Surrogate-model predictions

Compound	Method	Remark	Result
hexagonal Ti₂AlC(0001)/monoclinic tantalum diarsenide (20-1) stack	surrogate r2SCAN+rVV10	-	interface separation energy 4.3 J m⁻²
hexagonal holmium(0001)/titanium dioxide (101) (P4₂/mnm) stack	surrogate r2SCAN+rVV10	this method failed a lab check: work of separation	interface separation energy 3 J m⁻²
cubic thorium mononitride (111)/rhombohedral tellurium trioxide (0001) stack	surrogate r2SCAN+rVV10	this method failed a lab check: work of separation	interface separation energy 10.2 J m⁻²
rhenium trioxide (110)–Pt₃Sn(111) interface	surrogate r2SCAN+rVV10	this method has passed no lab check, and failed one on pairs that react	work of interfacial separation per unit area 0.6 J m⁻²
tetragonal Zr₂Ni(211)/tetragonal diplatinum silicide (101) stack	surrogate r2SCAN+rVV10	-	interface separation energy 4 J m⁻²
I4/mmm TiH2(101) on I4/mmm TiAl3(112)	surrogate r2SCAN+rVV10	-	interface separation energy 2.3 J m⁻²
orthorhombic silver thiophosphate (010)/monoclinic Ag₂ZnSiS₄(010) stack	surrogate r2SCAN+rVV10	-	interface separation energy 0.7 J m⁻²
Pnma LaInO3(110) on I-42d AgAlS2(103)	surrogate r2SCAN+rVV10	-	interface separation energy 1.5 J m⁻²
Pm-3m Ti3AlC(100) on Fm-3m SnTe(100)	surrogate r2SCAN+rVV10	this method failed a lab check: work of separation	interface separation energy 1.8 J m⁻²
monoclinic Pd₇Se₂(10-1)/tetragonal CaGeN₂(001) stack	surrogate r2SCAN+rVV10	this method failed a lab check: work of separation	interface separation energy 2.2 J m⁻²
hexagonal carbon(0001)/hexagonal ruthenium(10-11) stack	surrogate r2SCAN+rVV10	-	interface separation energy 0.5 J m⁻²
orthorhombic Pt₃Ge₂(001)/orthorhombic zinc chloride (100) stack	surrogate r2SCAN+rVV10	this method failed a lab check: work of separation	interface separation energy 0.6 J m⁻²